Estimates, from a fitted model

compound | ML-estimated band gap [eV]
Cd₀.₉Hg₀.₁S = 2.07
Tl₁.₉₆Ag₀.₀₄InGaTe₄ = 0.88
K₂Ga₀.₄B₃.₆H₄O₉ = 6.12
KCd₄Sb₅Se₁₂ = 1.39
La₆OsBr₁₀ = 0.72
K3CaI5Cl8 = 2.33
ScSeI = 2.19
Ca₂Pr₂O₅ = 4.82
CuIn₀.₆₆Ga₀.₃₄S₂ = 1.73
SrSm0.8Al0.2AgTe3 = 1.35
Ti(SnOS)₂ = 1.01
Ba₂GaTaO₆ (I4/m) = 4.35
CeB(NbO4)2 = 3.07
Ba2.76Ni0.24Sb2 (R-3m) = 0.50
LiSb(PSe₃)₂ = 1.74
Ag₂In₂Ge₀.₉Ca₀.₁Se₆ = 1.55
Pt₄In₅S₁₃ = 1.41
Rb₂Ce(PO₄)₂ = 2.52
Rb₂BaSnS₄ (Pc) = 3.22
Ge0.99Au0.01 (Fd-3m) = 0.70
Cs₂Ho₄Cu₄Se₉ = 1.64
SeO = 3.07
Na3WO4F (Pnma) = 5.06
K4Ge3Se14 = 1.97